Surrogate-model predictions

Compound; Functional; Remark; W_sep [J/m2]
Hf(0001)/Nb(100) interface; ML-estimated r2SCAN+rVV10; -; 3.9
Fddd TiSi2(111) on Cmc21 Sr2Nb2O7(010); ML-estimated r2SCAN+rVV10; this method failed a lab check: work of separation; 0.8
F-43m CdTe(100) on F-43m BAs(100); ML-estimated r2SCAN+rVV10; -; 1.2
Os(10-10)/CoSn2(100) interface; ML-estimated r2SCAN+rVV10; -; 3
Mo5Si3(100)/Fe2O3(10-11) interface; ML-estimated r2SCAN+rVV10; this method failed a lab check: work of separation; 3.4
Fm-3m Co2MnSi(110) on P63/mmc LiO(11-20); ML-estimated r2SCAN+rVV10; this method failed a lab check: work of separation; 2.7
Os(0001)/SrGa4O7(100) interface; ML-estimated r2SCAN+rVV10; this method failed a lab check: work of separation; 2.8
TmOI(001)/Dy2O2Te(103) interface; ML-estimated r2SCAN+rVV10; -; 0.4
trigonal SiO2(01-11)/SnO2(101) interface; ML-estimated r2SCAN+rVV10; -; 1.7
I4/mmm ZrAl3(101) on Pm-3m CoAl(110); ML-estimated r2SCAN+rVV10; -; 3.2
MnF2(100)/TeO3(0001) interface; ML-estimated r2SCAN+rVV10; -; 1
I-42m Cu2HgGeS4(110) on Fddd Sc2S3(001); ML-estimated r2SCAN+rVV10; -; 0.9